ML-r2SCAN+rVV10 with HSE06 band edges gives tetragonal MoSi₂(001)/tetragonal AgLaOS(001) (remark: this method failed a lab check) an electron injection barrier of 1.6 eV.
ML-DFT (r2SCAN) predicts that DyCo2Rh3 (space group P63/mmc) has a bulk modulus B of 177 GPa.